Estimated by a model fitted to DFT

When Ti2InN(0001) covered by PdGa(100) is calculated with ML-estimated r²SCAN+rVV10, the work of interfacial separation is 3.79 J/m2.
We ran ML-estimated r²SCAN+rVV10 on LaGa2(0001) covered by Pd3Te2(021) and found that its work of interfacial separation is 2.7 J/m2.
When NaCl(110) covered by GaAs(110) is calculated with ML-estimated r²SCAN+rVV10, the work of interfacial separation is 0.62 J/m2.
When Cr3C2(001) covered by TmTl(110) is calculated with ML-estimated r²SCAN+rVV10, the work of interfacial separation is 3.24 J/m2.
We ran ML-estimated r²SCAN+rVV10 on ErSb(100) covered by SrMg(111) and found that its work of interfacial separation is 1.21 J/m2.
When P63/mmc NiSb(0001) on P63/mmc YCuO2(10-10) is calculated with ML-estimated r²SCAN+rVV10 (remark: this method failed a lab check: work of separation), the work of interfacial separation is 1.66 J/m2.
When Zr2Si(001) covered by PrHg(111) is calculated with ML-estimated r²SCAN+rVV10, the work of interfacial separation is 2.49 J/m2.
We ran ML-estimated r²SCAN+rVV10 on ScF3(110) covered by Sn(110) (remark: this method failed a lab check: work of separation) and found that its work of interfacial separation is 0.3 J/m2.
We ran ML-estimated r²SCAN+rVV10 on AuZn(100) covered by TiW(100) [bcc (100)] and found that its work of interfacial separation is 4.14 J/m2.
We ran ML-estimated r²SCAN+rVV10 on Nb5Si3(110) covered by LuIr2(110) and found that its work of interfacial separation is 5.33 J/m2.
We ran ML-estimated r²SCAN+rVV10 on TmNiSb(100) covered by TaB2(10-11) (remark: this method failed a lab check: work of separation) and found that its work of interfacial separation is 2.37 J/m2.
When Li(110) on top of lithiophosphate-type Li3PO4(010) is calculated with ML-estimated r²SCAN+rVV10 (remark: this method failed a lab check: a work of adhesion's change between two substrates), the work of separation (WoS) is 0.67 J/m2.
When MgSe2(100) covered by KAs(001) is calculated with ML-estimated r²SCAN+rVV10, the work of interfacial separation is 0.51 J/m2.
We ran ML-estimated r²SCAN+rVV10 on CuZn(110) on top of ilmenite-type ZnTiO3(10−14) (remark: this method failed a lab check: a work of adhesion's change between two substrates) and found that its work of separation (WoS) is 1.03 J/m2.
We ran ML-estimated r²SCAN+rVV10 on Fm-3m CaTe(100) on F-43m CdS(110) and found that its work of interfacial separation is 0.41 J/m2.
We ran ML-estimated r²SCAN+rVV10 on Pm-3n V3Sn(110) on Fd-3m Si(110) (remark: this method failed a lab check: work of separation) and found that its work of interfacial separation is 4.9 J/m2.
We ran ML-estimated r²SCAN+rVV10 on Pnma Pt3Ge2(100) on P21/m TiS3(001) (remark: this method failed a lab check: work of separation) and found that its work of interfacial separation is 1.24 J/m2.
We ran ML-estimated r²SCAN+rVV10 on Cu(111) on top of fluorite-type PbF2(110) (remark: this method failed a lab check: a work of adhesion's change between two substrates) and found that its work of separation (WoS) is 0.51 J/m2.
When Sr2Nb5O9(001) covered by MoB(001) is calculated with ML-estimated r²SCAN+rVV10, the work of interfacial separation is 1.68 J/m2.
We ran ML-estimated r²SCAN+rVV10 on Na(110) covered by HfSi(001) and found that its work of interfacial separation is 1.06 J/m2.
We ran ML-estimated r²SCAN+rVV10 on ScF3(100) covered by Ir(100) (remark: this method failed a lab check: work of separation) and found that its work of interfacial separation is 0.51 J/m2.
We ran ML-estimated r²SCAN+rVV10 on Cr(110) on top of delafossite-type PdCoO2(01−12) (remark: this method has passed no lab check, and failed one on pairs that react) and found that its work of separation (WoS) is 3.55 J/m2.
We ran ML-estimated r²SCAN+rVV10 on Lu(10-11) covered by YH2(110) and found that its work of interfacial separation is 2.01 J/m2.
When Fm-3m LiCl(100) on Pm-3m K3AuO(100) is calculated with ML-estimated r²SCAN+rVV10, the work of interfacial separation is 0.25 J/m2.